Properties predicted by machine learning for possibly hypothetical materials (not simulated directly):

Sb2Te3 [Pnma]; ML-r2SCAN+rVV10 shifted to the HSE06 gap; zero-frequency electronic birefringence Δn(0) 1.3
YCrF5 [P21/c]; ML-r2SCAN+U shifted to the HSE06 gap; zero-frequency electronic birefringence Δn(0) 0.020